Estimated by a model fitted to DFT

fluorite-type CaF₂ (space group No. 225), Vac(Ca)-mediated Ta(Ca) diffusion, q = +1 by ML-predicted r2SCAN -> migration barrier 3.04 eV
beta-Ga₂O₃ (space group No. 12), K–Sr complex (K(Ga)–Sr(Ga)) by ML-estimated HSE06 -> binding energy E_b for (K(Ga)-Sr(Ga))⁻¹ formed from K(Ga)⁰ + Sr(Ga)⁻¹ (energy released on pairing) 0.81 eV